Estimates, from a fitted model

# ML-estimated Young modulus [GPa]; ML-estimated bulk modulus [GPa]; ML-estimated shear modulus [GPa]
Ca₃Ru(CN)₃ 85 69 33
TeNi₅ 133 150 48
PbCu 70 65 25
SrYb₃H₃SnO₆ 105 77 42
TiAlAgSe₄ 42.6 35 16
YbOsSi₂ 160 150 61
Dy3Be10Pt2 187 120 76
BFe₃N 292 220 120
Ti₀.₄₁Zr₀.₅₉B₂ 541 240 240
La₄Bi₂Pt 59 60 22
Ca₅Si₁.₂Ge₀.₈SO₁₂ 95 90 37
Co₂Mo 306 250 110
tetragonal TaFeMo₂S₈ (No. 136) 95 67 39
TaC₀.₂₃₅N₀.₇₀₅ 490 350 210
NbC₀.₈₄₆N₀.₀₉₄ 439 290 180
Zn0.2Mn2.8O4 146 170 56